Compound, Space group, Case, Theory, Remark, Result
"amorphous silicon strontium oxynitride (Sr/(Si+Sr) = 0.07, N/(N+O) = 0.13)", -, -, ML-r2SCAN meta-GGA, a learned potential made the glass, per-atom formation energy -2.65 eV/atom
amorphous Na88Ti12 oxide, -, -, ML-r2SCAN with HSE06's shift, a learned potential made the glass; this method failed a lab check, predicted E_g (Tauc) 3.48 eV
ruthenium (0001) in contact with strontium oxide (001), -, -, ML-r2SCAN+rVV10 with HSE06 band edges, -, n-type barrier height 2.47 eV
Zn3RaS4, I-42m, "interstitial sulfur (S(i)) diffusion, path: the easiest", ML-HSE06 on a learned potential's paths, -, migration energy 0.57 eV